Surrogate-model predictions

cubic ThN(100) on a tetragonal CuAl₂(211) substrate was studied in surrogate r²SCAN+rVV10, where its ideal work of separation equals 2.26 J/m².
orthorhombic CuTe(001) on a tetragonal Bi₂O₂Se(112) substrate was studied in surrogate r²SCAN+rVV10 (remark: this method failed a lab check: work of separation), where its ideal work of separation equals 0.38 J/m².
Within surrogate r²SCAN+rVV10, fcc Cu(100) on a bct In(001) substrate is found to have an ideal work of separation of 2.11 J/m².
Within surrogate r²SCAN+rVV10, P63/mmc Ta4AlC3(0001) on I4/mmm NbPd3(112) is found to have an ideal work of separation of 4.64 J/m².
delafossite PtCoO₂(0001) on a cubic Nb₃Sn(100) substrate was studied in surrogate r²SCAN+rVV10, where its ideal work of separation equals 5.74 J/m².
chalcopyrite CaGeN₂(100) on a trigonal MgI₂(0001) substrate was studied in surrogate r²SCAN+rVV10, where its ideal work of separation equals 0.31 J/m².
cubic LaPd₃(111) on a tetragonal FeNi(101) substrate was studied in surrogate r²SCAN+rVV10, where its ideal work of separation equals 2.86 J/m².
Within surrogate r²SCAN+rVV10, tetragonal TiSb₂(101) on an orthorhombic Bi₂SiO₅(100) substrate (remark: this method failed a lab check: work of separation) is found to have an ideal work of separation of 1.68 J/m².
Within surrogate r²SCAN+rVV10, trigonal BaSb₂O₆(112̄0) on a wurtzite-derived Mg₂PN₃(100) substrate is found to have an ideal work of separation of 1.44 J/m².
Within surrogate r²SCAN+rVV10, cubic Tl₂PtCl₆(111) on a trigonal ZrSe₂(0001) substrate is found to have an ideal work of separation of 0.27 J/m².
cubic AcH₂(111) on a Fe2P-type Pd₂Si(101̄0) substrate was studied in surrogate r²SCAN+rVV10, where its ideal work of separation equals 2.45 J/m².
CaF2-type NiSi₂(111) on a trigonal Sm₂O₂S(0001) substrate was studied in surrogate r²SCAN+rVV10 (remark: this method failed a lab check: work of separation), where its ideal work of separation equals 1.99 J/m².
NaCl-type InTe(100) on an α-Ti₃AlC₂(0001) substrate was studied in surrogate r²SCAN+rVV10, where its ideal work of separation equals 2.91 J/m².
Within surrogate r²SCAN+rVV10, YVO₄(100) covered by Al₃Sc(111) (remark: this method failed a lab check: a work of adhesion's change between two substrates) is found to have an ideal work of separation of 1.1 J/m².
chalcopyrite-type CuPN₂(110) on an orthorhombic CaSO₄(010) substrate was studied in surrogate r²SCAN+rVV10, where its ideal work of separation equals 0.37 J/m².
Within surrogate r²SCAN+rVV10, Cu3Au-type HfIr₃(111) on a hexagonal Na₃Sb(101̄0) substrate (remark: this method failed a lab check: work of separation) is found to have an ideal work of separation of 1.29 J/m².